Estimated by a model fitted to DFT

{"compound": "Fm-3m Rb2Te(111) on Pnma BaCO3(100)", "method": "surrogate r²SCAN+rVV10", "work of interfacial separation [J m⁻²]": 0.2}
{"compound": "P63/mmc Ru(0001) on P63mc CdS(11-20)", "method": "surrogate r²SCAN+rVV10", "remark": "this method failed a lab check: work of separation", "work of interfacial separation [J m⁻²]": 1.99}
{"compound": "ThIr5(0001) (P6/mmm) grown on magnesium germanide (111) (Fm-3m)", "method": "surrogate r²SCAN+rVV10", "remark": "this method failed a lab check: work of separation", "work of interfacial separation [J m⁻²]": 3.37}
{"compound": "magnesium chloride (0001) (P-3m1) grown on barium orthovanadate (0001) (R-3m)", "method": "surrogate r²SCAN+rVV10", "work of interfacial separation [J m⁻²]": 0.23}
{"compound": "P-6m2 WN(10-10) on R-3m RbTbS2(10-11)", "method": "surrogate r²SCAN+rVV10", "remark": "this method failed a lab check: work of separation", "work of interfacial separation [J m⁻²]": 0.32}
{"compound": "MgPd(110) (Pm-3m) grown on CaMg2Sb2(10-11) (P-3m1)", "method": "surrogate r²SCAN+rVV10", "remark": "this method failed a lab check: work of separation", "work of interfacial separation [J m⁻²]": 1.16}
{"compound": "P63/mmc V2AlC(0001) on R-3m Ba3P2O8(0001)", "method": "surrogate r²SCAN+rVV10", "remark": "this method failed a lab check: work of separation", "work of interfacial separation [J m⁻²]": 0.73}
{"compound": "Ni3Ge(100) (Pm-3m) grown on ruthenium diantimonide (101) (Pnnm)", "method": "surrogate r²SCAN+rVV10", "remark": "this method failed a lab check: work of separation", "work of interfacial separation [J m⁻²]": 3.36}
{"compound": "Im-3m Fe(110) on F-43m BeSe(110)", "method": "surrogate r²SCAN+rVV10", "remark": "this method failed a lab check: work of separation", "work of interfacial separation [J m⁻²]": 1.49}
{"compound": "Nb6C5(11-1) (C2/m) grown on beryllium(10-11) (P6_3/mmc)", "method": "surrogate r²SCAN+rVV10", "work of interfacial separation [J m⁻²]": 3.2}
{"compound": "Ta2Ni(110) (I4/mcm) grown on cadmium selenide (10-10) (P6_3mc)", "method": "surrogate r²SCAN+rVV10", "remark": "this method failed a lab check: work of separation", "work of interfacial separation [J m⁻²]": 2.4}
{"compound": "I41/amd Sn(100) on Fm-3m SrTe(100)", "method": "surrogate r²SCAN+rVV10", "remark": "this method failed a lab check: work of separation", "work of interfacial separation [J m⁻²]": 0.48}